Estimates from a network trained on simulations:

ML-r2SCAN+rVV10 predicts that Br8K3Tl5 (space group R-3m) has a conduction-band effective mass of 0.47 m0.
ML-r2SCAN+rVV10 gives Mg4O4S3Zn3 (space group P-1) a conduction-band effective mass of 0.29 m0.
ML-DFT (r2SCAN) predicts that CsVF6 (space group C2/m) has a conduction-band effective mass of 22.3 m0.
ML-r2SCAN+rVV10 predicts that MgS6SbTa (space group P312) has a conduction-band effective mass of 0.43 m0.
ML-r2SCAN+rVV10 predicts that GaI6PuTl2 (space group R3) has a conduction-band effective mass of 18.4 m0.
ML-r2SCAN+rVV10 gives ordered Ga2.5Al1.5F11 (space group P1) a conduction-band effective mass of 1.13 m0.
ML-r2SCAN+rVV10 predicts that N4Se4 (space group C2/c) has a conduction-band effective mass of 0.99 m0.
ML-DFT (r2SCAN) gives BeLuRbS3 (space group Cmcm) a conduction-band effective mass of 0.60 m0.
ML-HSE06 with spin-orbit coupling where it matters, over all directions predicts that Tl2SeO3 (space group P-1) (carriers: electrons) has a conduction-band effective mass of 0.66 m0.
ML-r2SCAN+rVV10, without spin-orbit coupling, over all directions gives ordered CdTe0.25Se0.75 (space group Pmm2) a conduction-band effective mass of 0.102 m0.
ML-r2SCAN+rVV10 predicts that K2TcF2Br4 (space group C2/m) has a conduction-band effective mass of 13.9 m0.
ML-r2SCAN+rVV10 predicts that C12H8Lu2O5 (space group C2/c) has a conduction-band effective mass of 4.9 m0.
ML-DFT (r2SCAN) gives F3Gd2N (space group Ibam) a conduction-band effective mass of 1.09 m0.
ML-r2SCAN+rVV10 predicts that C15H16Cl4O2Ge (space group C2/c) has a conduction-band effective mass of 4.5 m0.
ML-DFT (r2SCAN) predicts that AuOSeTb (space group Cmme) has a conduction-band effective mass of 0.67 m0.
ML-DFT (r2SCAN) predicts that ordered VSe0.9375S0.0625 (space group Fmm2) has a conduction-band effective mass of 5.1 m0.